The following values are all machine-learning estimates of the named functional's results, rather than calculations or measurements. Some random noise has been added.

The binding energy of the complex (neutral defects, positive if bound) for the palladium–sulfur complex (Pd_Sn–Sᵢ) in cassiterite (tin dioxide), according to ML-hybrid DFT (HSE06), is 2.2 eV.
The short answer is that the ML-hybrid DFT (HSE06) attachment energy (one extra neutral interstitial joining a neutral cluster, positive if bound) for a vacancy whose nearest neighbours include one Te in diamond cubic Si after capturing the Nb_i defect is 3.26 eV.
For a pair made of As on a lattice site and the N interstitial in α-germanium, the ML-hybrid DFT (HSE06) complex binding energy (neutral pair from neutral constituents, positive if bound) is 0.99 eV.
Property: complex binding energy (positive if bound) for neutral defects; system: the molybdenum–molybdenum complex (Mo_i–Mo_i) in bixbyite indium oxide; ML-hybrid DFT (HSE06) value: about 1.5 eV.
